a-Se-As-Sn-Te (29 at.% As, 16 at.% Sn and 10 at.% Te, balance Se) | ML-r2SCAN with HSE06's shift (remark: a learned potential made the glass; this method failed a lab check) | predicted Tauc gap 0.96 eV
non-crystalline Nb-Si-La-O (cation ratio Nb:Si:La = 60:29:11) | ML-r2SCAN with HSE06's shift (remark: a learned potential made the glass; this method failed a lab check) | predicted Tauc gap 4.40 eV
amorphous As51Si27Se22 | ML-r2SCAN with HSE06's shift (remark: a learned potential made the glass; this method failed a lab check) | predicted Tauc gap 1.40 eV
a-SiAlCaON (20.3 at.% Si, 15 at.% Al, 5.3 at.% Ca, 41.6 at.% O and 17.8 at.% N) | ML-r2SCAN with HSE06's shift (remark: a learned potential made the glass; this method failed a lab check) | predicted Tauc gap 5.38 eV
a-S-Se-Sb (27 at.% Se and 8 at.% Sb, balance S) | ML-r2SCAN with HSE06's shift (remark: a learned potential made the glass; this method failed a lab check) | predicted Tauc gap 1.83 eV
amorphous Sb61As17In11Te11 | ML-r2SCAN with HSE06's shift (remark: a learned potential made the glass; this method failed a lab check) | predicted Tauc gap 0.27 eV
amorphous Al92Hf8 oxynitride with 8% N | ML-r2SCAN with HSE06's shift (remark: a learned potential made the glass; this method failed a lab check) | predicted Tauc gap 5.35 eV
a-Se-Te-Ge-Si (18 at.% Te, 15 at.% Ge and 12 at.% Si, balance Se) | ML-r2SCAN with HSE06's shift (remark: a learned potential made the glass; this method failed a lab check) | predicted Tauc gap 1.30 eV
a-Sn-Si-O (cation ratio Sn:Si = 57:43) | ML-r2SCAN with HSE06's shift (remark: a learned potential made the glass; this method failed a lab check) | predicted Tauc gap 3.28 eV
amorphous Y43Si29B28 oxide | ML-r2SCAN with HSE06's shift (remark: a learned potential made the glass; this method failed a lab check) | predicted Tauc gap 6.36 eV
a-SiLaBPbON (31 at.% Si, 3.6 at.% La, 2.8 at.% B, 2.8 at.% Pb, 30.5 at.% O and 29.3 at.% N) | ML-r2SCAN with HSE06's shift (remark: a learned potential made the glass; this method failed a lab check) | predicted Tauc gap 4.46 eV
a-Ge-Se-Sb-As (32 at.% Se, 15 at.% Sb and 9 at.% As, balance Ge) | ML-r2SCAN with HSE06's shift (remark: a learned potential made the glass; this method failed a lab check) | predicted Tauc gap 0.50 eV
amorphous Zn83Al17 oxynitride with 90% N | ML-r2SCAN with HSE06's shift (remark: a learned potential made the glass; this method failed a lab check) | predicted Tauc gap 2.02 eV
amorphous zirconium tantalum aluminum oxide (Zr₀.₆₇Ta₀.₂Al₀.₁₃O₂.₀₃₅) | ML-r2SCAN with HSE06's shift (remark: a learned potential made the glass; this method failed a lab check) | predicted Tauc gap 4.96 eV
a-MgSiON (26.1 at.% Mg, 19.7 at.% Si, 32 at.% O and 22.3 at.% N) | ML-r2SCAN with HSE06's shift (remark: a learned potential made the glass; this method failed a lab check) | predicted Tauc gap 4.48 eV
amorphous Zr18Se41S41 | ML-r2SCAN with HSE06's shift (remark: a learned potential made the glass; this method failed a lab check) | predicted Tauc gap 1.66 eV